Task: estimate the ML-r2SCAN result for Ta2GaSi (P21/m).
Answer: solar absorptance αs (opaque) 45 %

Task: estimate the ML-r2SCAN result for hexagonal U3Nb6V12SnPb2 (P-6m2).
Answer: solar absorptance αs (opaque) 39 %

Task: estimate the ML-r2SCAN result for tetragonal La-Co-Ag compound La4CoAg3 (P4/mmm).
Answer: solar absorptance αs (opaque) 43 %

Task: estimate the ML-r2SCAN result for tetragonal Sc-Ga compound Sc5Ga (P4/mmm).
Answer: solar absorptance αs (opaque) 46 %

Q: What does ML-r2SCAN give for YTi4Nb4GaN6 (R3)?
A: The solar absorptance αs (opaque) is 41 %.

Q: What does ML-r2SCAN give for Sr4Zn4Ga7CuAu8 (P-3m1)?
A: The solar absorptance αs (opaque) is 30 %.

Task: estimate the ML-r2SCAN result for PdLa3Fe4 (P-4m2).
Answer: solar absorptance αs (opaque) 41 %

Task: estimate the ML-r2SCAN result for tetragonal SrAs4Os5 (P4/mmm).
Answer: solar absorptance αs (opaque) 48 %

Q: What does ML-r2SCAN give for orthorhombic Tm-Cu-Ga compound Tm3Cu4Ga4 (Immm)?
A: The solar absorptance αs (opaque) is 40 %.

Task: estimate the ML-r2SCAN result for V2IrIn2 (Pnnm).
Answer: solar absorptance αs (opaque) 43 %

Q: What does ML-r2SCAN give for tetragonal Ta-Pt-Zn compound TaPt3Zn2 (P4/mmm)?
A: The solar absorptance αs (opaque) is 37 %.

Task: estimate the ML-r²SCAN+rVV10 result for hexagonal B6In2ON (P63/mmc).
Answer: solar absorptance αs (opaque) 53 %

Q: What does ML-r2SCAN give for Zr6PtP2 (P-62m)?
A: The solar absorptance αs (opaque) is 41 %.

Task: estimate the ML-r2SCAN result for orthorhombic Ca-Mg-Ag compound Ca2MgAg (Cmcm).
Answer: solar absorptance αs (opaque) 24 %

Task: estimate the ML-r2SCAN result for cubic lanthanum magnesium oxide La3MgO (Pm-3m).
Answer: solar absorptance αs (opaque) 37 %

Q: What does ML-r2SCAN give for orthorhombic scandium silver sulfide Sc3AgS (Pnma)?
A: The solar absorptance αs (opaque) is 49 %.

Task: estimate the ML-r2SCAN result for monoclinic Hf6As2S (C2/m).
Answer: solar absorptance αs (opaque) 46 %

Q: What does ML-r2SCAN give for hexagonal Mg-Au-Zn compound Mg2Au3Zn (P63/mmc)?
A: The solar absorptance αs (opaque) is 23 %.

Q: What does ML-r2SCAN give for cubic Sr-Ni-Ir compound Sr2NiIr (Fm-3m)?
A: The solar absorptance αs (opaque) is 47 %.

Q: What does ML-r2SCAN give for monoclinic Ca-Y-Cu compound CaY2Cu3 (C2/m)?
A: The solar absorptance αs (opaque) is 37 %.

Q: What does ML-r2SCAN give for orthorhombic iridium indium boride Ir11In6B6 (Pmmm)?
A: The solar absorptance αs (opaque) is 48 %.

Task: estimate the ML-r2SCAN result for trigonal Ca-La-Zn-Ag compound CaLa2Zn5Ag4 (P-31m).
Answer: solar absorptance αs (opaque) 30 %

Task: estimate the ML-r2SCAN result for Ta4Si12Pd15 (I4/mmm).
Answer: solar absorptance αs (opaque) 43 %

Task: estimate the ML-r2SCAN result for Rh5Te2Ge (Pbam).
Answer: solar absorptance αs (opaque) 43 %

Task: estimate the ML-r2SCAN result for rhombohedral Ba-Ca-Al-Zn compound Ba2Ca12Al6Zn (R3m).
Answer: solar absorptance αs (opaque) 42 %

Task: estimate the ML-r²SCAN+rVV10 result for orthorhombic lanthanum nickel antimonide LaNiSb2 (Immm).
Answer: solar absorptance αs (opaque) 47 %

Task: estimate the ML-r2SCAN result for tetragonal Mg-Mo-Pt compound Mg4MoPt15 (P4/mmm).
Answer: solar absorptance αs (opaque) 32 %

Q: What does ML-r2SCAN give for tetragonal scandium niobium phosphide Sc2NbP (P4/mmm)?
A: The solar absorptance αs (opaque) is 43 %.

Q: What does ML-r2SCAN give for TiMn5Al2 (I4/mmm)?
A: The solar absorptance αs (opaque) is 43 %.

Task: estimate the ML-r2SCAN result for orthorhombic scandium thallium oxide Sc4Tl2O (Cmme).
Answer: solar absorptance αs (opaque) 48 %

Q: What does ML-r2SCAN give for tetragonal Cr8As7PPd5Pt35 (P4/mmm)?
A: The solar absorptance αs (opaque) is 35 %.

Q: What does ML-r2SCAN give for La2CuAl (P21/m)?
A: The solar absorptance αs (opaque) is 39 %.